Estimates, from a fitted model

# ML-estimated energy gap [eV]; ML-estimated ΔH_f [eV per atom]
monoclinic potassium rhenium rubidium sulfide K$_{2}$Re$_{2.5}$Rb$_{0.5}$S$_{6}$ (C2/c), 1.3 -0.87
AsOI, 2.5 -0.77
AgTi$_{1.28}$Ge$_{0.72}$S$_{4}$, 0.9 -0.90
BaTe0.3S0.7 (Fm-3m), 3.4 -2.29
rhombohedral Ti$_{3}$Se$_{0.06}$AuS$_{5.94}$ (R$\bar{3}$), 0.36 -1.25
Cu$_{1.4}$Ag$_{0.6}$ZnSnSe$_{4}$, 1.0 -0.46
La2CoHfTe6, 0.07 -1.20
TlTaSe3, 0.43 -0.73
Cu$_{1.7664}$Ag$_{0.1536}$Zn$_{0.98}$Ge$_{0.18}$Si$_{0.85}$Se$_{4}$, 2.0 -0.49
Tl$_{2}$Ge(AsSe$_{3}$)$_{2}$, 1.3 -0.27
Ti$_{0.1}$Sn$_{1.9}$Sb$_{2}$O$_{7}$, 3.5 -1.75
copper manganese tungsten oxide Cu$_{1.94}$Mn$_{0.06}$WO$_{4}$, 2.4 -1.50
Rb4PbI6, 3.2 -1.37
Rb$_{2}$Te$_{8}$Hg$_{3}$Sn$_{2}$, 1.1 -0.44
CoC$_{2}$(ON)$_{2}$, 3.9 -0.49
ZnFeHO3, 2.2 -1.56
orthorhombic cesium palladium oxide Cs$_{2}$PdO$_{2}$ (Immm), 1.8 -1.20
Li$_{0.8}$Zn$_{0.5}$Ge$_{1.5}$Ga$_{0.2}$N$_{3}$, 3.4 -0.51
Tl$_{10}$Zn$_{2}$Te$_{3}$I$_{26}$, 1.7 -0.45
Mn2MoO6, 1.5 -1.97
hexagonal H$_{1.97}$Ge$_{0.03}$ (P6$_{3}$/mmc), 12.1 0.07
Cu1.9Zn0.1O (Pn-3m), 2.4 -0.62
Ba$_{3}$AlPS$_{7}$, 3.3 -1.72
KAgSb2Te4, 0.61 -0.33
RbPrCdS3, 3.0 -1.65
LaTe$_{0.85}$Pt$_{0.15}$Cl, 1.5 -2.19
CsPb$_{2}$Cl$_{0.94}$Br$_{4.06}$, 3.8 -1.32
Ba2ZnS2Cl2, 3.7 -2.25
In0.01Sb0.99PbClO2, 2.7 -1.40
yttrium cobalt ruthenium oxide YCo$_{0.3}$Ru$_{0.7}$O$_{3}$, 0.78 -2.57
CdSc$_{2}$Se$_{2}$S$_{2}$, 1.9 -1.67
VZn3BO7, 3.0 -2.15